Rough figures, taken from calculations and perturbed at random.

Result for R3m GeTe(11-20) on Fdd2 Au2O3(010), approximate r2SCAN+rVV10 with HSE06 band edges level, barrier height for holes going from GeTe to Au2O3: about 1.44 eV.
Here the barrier height for holes going from MgSc2S4 to CaSe for the cubic MgSc2S4 (110)/cubic CaSe (100) heterojunction is given by approximate r2SCAN+rVV10 with HSE06 band edges as -0.97 eV.
Approximate r2SCAN+rVV10 with HSE06 band edges predicts the barrier height for holes going from PbS to ZnSb for the cubic PbS (110)/orthorhombic ZnSb (010) heterojunction to be -0.1 eV.
The approximate r2SCAN+rVV10 with HSE06 band edges result for the barrier height for holes going from SiO2 to Ca2PI of the SiO2 (101) (P41212)/rhombohedral Ca2PI (0001) heterojunction is -4.40 eV.
The approximate r2SCAN+rVV10 with HSE06 band edges prediction for the barrier height for holes going from CaIn2P2 to CeO2 of P63/mmc CaIn2P2(0001) on Fm-3m CeO2(111) is 1.88 eV.
